Estimated by a model fitted to DFT

## ZrO2 in P42/nmc, Mo migration by the interstitial mechanism, tetragonal, charge +2
estimated r²SCAN results
migration barrier: 2.2 eV

## beta-silicon nitride, Ba at the Si position next to Zr at the Si position (Ba<sub>Si</sub>–Zr<sub>Si</sub>)
ML-predicted HSE06 results
binding energy E<sub>b</sub> (Ba<sub>Si</sub><sup>0</sup> + Zr<sub>Si</sub><sup>0</sup> → (Ba<sub>Si</sub>-Zr<sub>Si</sub>)<sup>0</sup>, energy released on pairing): 0.78 eV

## θ-aluminum oxide in C2/m, #12, Cl at the O position next to Ga at the Al position (Cl<sub>O</sub>–Ga<sub>Al</sub>)
estimated HSE06 results
binding energy E<sub>b</sub> (Cl<sub>O</sub><sup>-</sup> + Ga<sub>Al</sub><sup>0</sup> → (Cl<sub>O</sub>-Ga<sub>Al</sub>)<sup>-</sup>, energy released on pairing): 0.83 eV

## 4H-silicon carbide in P6<sub>3</sub>mc, #186, Co at the C position next to P at the C position (Co<sub>C</sub>–P<sub>C</sub>)
estimated HSE06 results
remark: shallow levels aren't counted
transition level ε(2+/3+) measured from the VBM: 0.19 eV

## wurtzite aluminum nitride, Ca at the Al position next to Sr at the Al position (Ca<sub>Al</sub>–Sr<sub>Al</sub>)
ML-HSE06 results
binding energy E<sub>b</sub> (Ca<sub>Al</sub><sup>0</sup> + Sr<sub>Al</sub><sup>0</sup> → (Ca<sub>Al</sub>-Sr<sub>Al</sub>)<sup>0</sup>, energy released on pairing): 0.45 eV

## β-Ga2O3 in C2/m, Te on O's site next to interstitial H
ML-HSE06 results
binding energy E<sub>b</sub> (Te<sub>O</sub><sup>2+</sup> + H<sub>i</sub><sup>+</sup> → (Te<sub>O</sub>-H<sub>i</sub>)<sup>3+</sup>, energy released on pairing): -0.43 eV

## zinc-blende indium phosphide, diffusion of interstitial Au, 1+ charge state
estimated r²SCAN results
migration barrier: 0.67 eV

## hafnia in Pca2<sub>1</sub>, #29, Al at the Hf position next to an interstitial Li atom (Al<sub>Hf</sub>–Li<sub>i</sub>)
ML-estimated HSE06 results
remark: shallow levels aren't counted
transition level ε(-/0) measured from the VBM: 5.82 eV